Approximate values from a learned model for possibly hypothetical materials

| Formula | Symmetry | Theory | Drude plasma frequency [eV] |
|---|---|---|---|
| orthorhombic Sr-Mg-Zn-In compound SrMg10Zn5In3 | Amm2, #38 | ML-DFT (r2SCAN) | 4.40 |
| tetragonal palladium tin antimonide (Pd14SnSb) | P4/mmm, #123 | ML-DFT (r2SCAN) | 3.82 |
| hexagonal lanthanum magnesium germanide (LaMgGe) | P-6m2, #187 | ML-DFT (r2SCAN) | 2.85 |
| Ho8CoGa3 | P63mc | ML-DFT (r2SCAN) | 0.74 |